Estimates, from a fitted model

For each compound: ML-estimated lattice parameter [Å]; ML-estimated total thermal conductivity [W/mK]; ML-estimated formation energy [eV atom⁻¹]; ML-estimated volume per atom [Å³]
ZrTe0.04Se1.96 (P-3m1) | 3.80 4.94 -1.49 25.2
NbPbSe₂ (#194) | 3.57 6.2 -0.82 23.7
SrZnSbF (#129) | 4.31 1.61 -1.90 22.0
NbReGe (P-62m) | 6.8 7.9 -0.35 15.57
SrFCl₀.₂Br₀.₈ (#129) | 4.43 1.34 -3.44 21.2
CdTe0.92Se0.08 (F-43m) | 6.7 2.75 -0.52 32.9
Gd₅Sn₃ (#193) | 9.1 1.68 -0.81 29.0
Ge₁.₄₅Mn₂Si₀.₅₅Sm (#139) | 4.06 3.41 -0.59 17.54
Sr0.175Cd0.2594Zn0.0137Pb0.552F2 (Fm-3m) | 6.12 0.69 -2.68 15.78
Sr₄SiAs₄ (#218) | 10.6 1.31 -1.12 28.9
MnZnNiH₄ (#198) | 6.7 5.1 -0.11 8.70
Y₀.₇Eu₀.₃Pd₃S₄ (#223) | 7.2 2.75 -1.00 18.36
Ag0.9H0.1NiO2.06 (P63/mmc) | 3.00 13.3 -0.80 11.05
Zn₇Ru₄Cl₂O₁₅ (#166) | 7.1 3.16 -1.43 13.29
Au₅AgSn₃ (#193) | 7.5 25.8 -0.12 19.63
Rb₃GeF₇ (#127) | 8.1 0.91 -2.95 17.26
SrAl₉Fe₂ (#191) | 8.5 7.4 -0.27 17.43
Ni₄Mo₀.₉₇W₀.₀₃ (#87) | 5.79 19.1 -0.06 11.66
Ni₄Sb₈.₅₅Sn₃.₄₅ (#204) | 9.1 20.4 -0.23 22.7
Mg7NiS8 (P4/mmm) | 5.62 3.18 -1.53 17.59
Nb3.9Ge0.1 (Pm-3n) | 4.16 23.2 -0.06 18.02
NaBaNi2F7 (Fd-3m) | 7.5 2.00 -2.92 13.04
EuLiBi (#194) | 4.77 2.06 -0.94 28.3
Y2CdTiO6 (P4mm) | 5.56 2.40 -3.23 12.60